Machine-learning estimates for real and hypothetical materials (not simulated directly)

According to ML-PBEsol+U, Nb2Mn2BaO8 [R-3] has an ε_s of 15.
At the ML-r2SCAN and HSE06 level, Ag2LiF6 [P321] shows an ε_s of 10.
At the ML-r2SCAN level, ReZnN3 [R3c] shows an ε_s of 36.
According to ML-r2SCAN, TaZnAsO6 [P2/m] has an ε_s of 28.
At the ML-r2SCAN level, Gd2Si9Bi4O27 [P2_1/m] shows an ε_s of 11.
According to ML-r2SCAN and r2SCAN+rVV10, paralaurionite (lead chloride hydroxide) has an ε_s of 21.
At the ML-r2SCAN level, Ag14ZnNb7Ta7O43 [P2_1] shows an ε_s of 52.
At the ML-r2SCAN level, Nb8Ag8Se21O3 [P-1] shows an ε_s of 12.
At the ML-r2SCAN and HSE06 level, strontium monofluorophosphate (SrPO3F) [P2_1/c] shows an ε_s of 7.
According to ML-r2SCAN, barium monoselenide (BaSe) [P6_3/mmc] has an ε_s of 13.
According to ML-r2SCAN+U and HSE06, Ge2FeWO6 [P1] has an ε_s of 19.
At the ML-r2SCAN and HSE06 level, TaSr3NaO6 [R-3c] shows an ε_s of 16.
At the ML-r2SCAN+U and HSE06 level, lithium iron phosphate hydroxide (LiFe(PO4)(OH)) [P-1] shows an ε_s of 10.
At the ML-r2SCAN level, Pd4SrP6 [C2/c] shows an ε_s of 25.
According to ML-r2SCAN, ordered Ge0.5Si0.5N [P2/m] has an ε_s of 8.
According to ML-HSE06, Al2Ca9O12 [C2/m] has an ε_s of 14.
At the ML-r2SCAN+U and HSE06 level, CuNiO2 [C2/m] shows an ε_s of 10.
At the ML-r2SCAN level, Ba2Li3SbO6 [C2/m] shows an ε_s of 17.
According to ML-r2SCAN and r2SCAN+rVV10, Li3VO4 [P-43m] has an ε_s of 5.8.
According to ML-r2SCAN, SrHfP2 [I-42d] has an ε_s of 15.
At the ML-r2SCAN level, manganese(II) carbodiimide (MnCN2) [R-3m] shows an ε_s of 12.
At the ML-r2SCAN level, Nb2SnUS10 [Fddd] shows an ε_s of 14.
According to ML-r2SCAN, Mg4Hf3SiB8O24 [R-3] has an ε_s of 10.
At the ML-r2SCAN level, HfNiLi2H8 [I-4] shows an ε_s of 20.
At the ML-r2SCAN and r2SCAN+rVV10 level, CdK2Te2 [Ibam] shows an ε_s of 8.
At the ML-r2SCAN+rVV10 and PBEsol+U level, KZrMnBi3Se8 [C2/m] shows an ε_s of 46.
At the ML-HSE06 level, Ta2Ti2O9 [C2/m] shows an ε_s of 34.
According to ML-HSEsol, ZnCe2SiSbP5 [P2_1/c] has an ε_s of 21.
At the ML-r2SCAN+U and HSE06 level, Co4B2S6O25 [P-1] shows an ε_s of 6.1.
At the ML-r2SCAN level, SnTi2CaO6 [Amm2] shows an ε_s of 21.
At the ML-HSE06 level, GeSiC2Sb4O13 [P2_1] shows an ε_s of 12.
At the ML-r2SCAN+rVV10 level, AlLa3B6Sb2O18 [C2/m] shows an ε_s of 14.